Machine-learning estimates, not calculations

estimated r²SCAN+rVV10 gives emplectite BiCuS2 (001)/hexagonal YCuO2 (11-22) an ideal work of separation (W_sep) of 0.9 J m-2.